Estimates for ideal, clean interfaces

When A15 Nb3Au (100) on a rhombohedral HgIn (11-20) substrate is calculated with ML-predicted r2SCAN+rVV10, the work of separation per unit area is 2.61 J/m^2.
We ran ML-predicted r2SCAN+rVV10 on hexagonal Ti2AlC (0001) on a cubic niobium-germanium (110) substrate and found that its work of separation per unit area is 4.2 J/m^2.
When cubic LaMg (110) on a cubic magnesium silicide (111) substrate is calculated with ML-predicted r2SCAN+rVV10 (remark: this method failed a lab check: work of separation), the work of separation per unit area is 1.32 J/m^2.
We ran ML-predicted r2SCAN+rVV10 on Imma BaAg2(011) on Pm-3m ThRh3(110) and found that its work of separation per unit area is 2.41 J/m^2.
When rock-salt niobium nitride (100) on a rhombohedral sodium yttrium sulfide (10-11) substrate is calculated with ML-predicted r2SCAN+rVV10 (remark: this method failed a lab check: work of separation), the work of separation per unit area is 0.61 J/m^2.
We ran ML-predicted r2SCAN+rVV10 on orthorhombic Hf3AlN (001) on a body-centered cubic molybdenum (111) substrate and found that its work of separation per unit area is 3.79 J/m^2.
When orthorhombic vanadium monoboride (010) on a rhombohedral RbLuSe2 (10-14) substrate is calculated with ML-predicted r2SCAN+rVV10 (remark: this method failed a lab check: work of separation), the work of separation per unit area is 1.24 J/m^2.
We ran ML-predicted r2SCAN+rVV10 on cubic dititanium carbide (100) on a face-centered cubic aluminum (110) substrate and found that its work of separation per unit area is 2.68 J/m^2.
When orthorhombic cobalt digermanide (111) on a cubic magnesium germanide (111) substrate is calculated with ML-predicted r2SCAN+rVV10 (remark: this method failed a lab check: work of separation), the work of separation per unit area is 1.14 J/m^2.
When tetragonal ditantalum silicide (112) on an orthorhombic V6Si5 (110) substrate is calculated with ML-predicted r2SCAN+rVV10, the work of separation per unit area is 4.34 J/m^2.
When cubic RuGe (110) on a sulvanite-type copper tantalum telluride (110) substrate is calculated with ML-predicted r2SCAN+rVV10, the work of separation per unit area is 1.15 J/m^2.
When hexagonal vanadium phosphide (10-10) on a tetragonal trinickel phosphide (100) substrate is calculated with ML-predicted r2SCAN+rVV10, the work of separation per unit area is 3.16 J/m^2.
When CsCl-type VTc (100) on a cubic Sc3InN (110) substrate is calculated with ML-predicted r2SCAN+rVV10, the work of separation per unit area is 2.92 J/m^2.
We ran ML-predicted r2SCAN+rVV10 on hexagonal Ta4AlC3 (0001) on a rhombohedral alumina (0001) substrate (remark: this method failed a lab check: work of separation) and found that its work of separation per unit area is 1.39 J/m^2.
When face-centered cubic platinum (100) on a tetragonal titanium trialuminide (101) substrate is calculated with ML-predicted r2SCAN+rVV10, the work of separation per unit area is 5.25 J/m^2.
We ran ML-predicted r2SCAN+rVV10 on P4/mmm BaNb7O9(001) on Fd-3m Fe3O4(100) and found that its work of separation per unit area is 2.02 J/m^2.
We ran ML-predicted r2SCAN+rVV10 on hexagonal La10Si8O3 (10-10) on a hexagonal chromium aluminum carbide (0001) substrate and found that its work of separation per unit area is 3.1 J/m^2.
We ran ML-predicted r2SCAN+rVV10 on cubic MgAu (110) on an orthorhombic BaB2Se6 (001) substrate (remark: this method failed a lab check: work of separation) and found that its work of separation per unit area is 0.54 J/m^2.
When NiAl(110) on Li3PO4(010) (lithiophosphate structure) is calculated with ML-predicted r2SCAN+rVV10 (remark: this method failed a lab check: a work of adhesion's change between two substrates), the interface separation energy is 0.58 J/m^2.
We ran ML-predicted r2SCAN+rVV10 on beryllium (0001) in contact with lithium metasilicate (100) (remark: this method failed a lab check: a work of adhesion's change between two substrates) and found that its interface separation energy is 0.46 J/m^2.
When I4/m Ti5Te4(100) on F-43m ZnS(111)B is calculated with ML-predicted r2SCAN+rVV10 (remark: this method failed a lab check: work of separation), the work of separation per unit area is 0.32 J/m^2.
When hexagonal hafnium (0001) on a titanium disilicide (001) (Cmcm) substrate is calculated with ML-predicted r2SCAN+rVV10, the work of separation per unit area is 4.17 J/m^2.
We ran ML-predicted r2SCAN+rVV10 on hexagonal yttrium disilicide (10-11) on a cubic indium antimonide (110) substrate (remark: this method failed a lab check: work of separation) and found that its work of separation per unit area is 0.8 J/m^2.
We ran ML-predicted r2SCAN+rVV10 on Zn(0001) on PtCoO2(01−12) (delafossite structure) (remark: this method has passed no lab check, and failed one on pairs that react) and found that its interface separation energy is 1.49 J/m^2.